- amorphous La15.9Mg15.1Sc12O57: ML-r²SCAN+rVV10 (remark: a learned potential made the glass) mass density (ρ) 4.81 g/cm³
- CoFeB glass (atomic ratio Co:Fe:B = 47:44:9): ML-r²SCAN (remark: a learned potential made the glass) mass density (ρ) 8.07 g/cm³
- amorphous Nb17.9Al9.9Zr4.2O68: ML-r²SCAN+rVV10 (remark: a learned potential made the glass) mass density (ρ) 4.30 g/cm³
- amorphous Y–Si–O–N (22.3 at.% Y, 17.5 at.% Si, 43.3 at.% O and 16.8 at.% N): ML-r²SCAN+rVV10 (remark: a learned potential made the glass) mass density (ρ) 4.25 g/cm³
- amorphous Si21.5Zn13.4B3.5O61.6: ML-r²SCAN+rVV10 (remark: a learned potential made the glass) mass density (ρ) 3.06 g/cm³
- HfCoB glass (atomic ratio Hf:Co:B = 45:33:22): ML-r²SCAN (remark: a learned potential made the glass) mass density (ρ) 12.02 g/cm³
- amorphous Si15Se74Te11: ML-r²SCAN+rVV10 (remark: a learned potential made the glass) mass density (ρ) 4.05 g/cm³
- amorphous Si–B–O–N (34.5 at.% Si, 3.8 at.% B, 35.8 at.% O and 25.9 at.% N): ML-r²SCAN+rVV10 (remark: a learned potential made the glass) mass density (ρ) 2.56 g/cm³
- amorphous Ti64Ta36: ML-r²SCAN (remark: a learned potential made the glass) mass density (ρ) 8.98 g/cm³
- amorphous Al57Ca16Si14B13 oxide: ML-r²SCAN+rVV10 (remark: a learned potential made the glass) mass density (ρ) 2.79 g/cm³
- amorphous Te24.3Bi10.9O64.9: ML-r²SCAN+rVV10 (remark: a learned potential made the glass) mass density (ρ) 6.52 g/cm³
- amorphous Zn35.1Zr9.9O55: ML-r²SCAN+rVV10 (remark: a learned potential made the glass) mass density (ρ) 5.52 g/cm³
- amorphous Zr15.9Al12.4Hf7.1O64.6: ML-r²SCAN+rVV10 (remark: a learned potential made the glass) mass density (ρ) 5.74 g/cm³
- amorphous Al18.8La15.6Hf4.7O60.9: ML-r²SCAN+rVV10 (remark: a learned potential made the glass) mass density (ρ) 5.43 g/cm³
- amorphous Mg23.5Si17.7O58.8: ML-r²SCAN+rVV10 (remark: a learned potential made the glass) mass density (ρ) 2.82 g/cm³
- amorphous AsTeSe (atomic ratio As:Te:Se = 14:46:40): ML-r²SCAN+rVV10 (remark: a learned potential made the glass) mass density (ρ) 5.10 g/cm³